Estimated by a model fitted to DFT

Formula; Theory; Remark; Work of interfacial separation [J/m2]
rock-salt TbAs (100)/rhombohedral KYS2 (0001); ML-r²SCAN+rVV10; this method failed a lab check: work of separation; 0.25